Zr2Ta4BTe6 [P-1] by ML-r2SCAN -> plasma energy 1.88 eV
LaSc2 [Fd-3m] by ML-r2SCAN -> plasma energy 2.72 eV